Surrogate-model predictions (not calculations):

* amorphous Sb25Ge14Te61: ML-r2SCAN+D3 (remark: a learned potential made the glass) predicted electronic gap not counting tail states 0.9 eV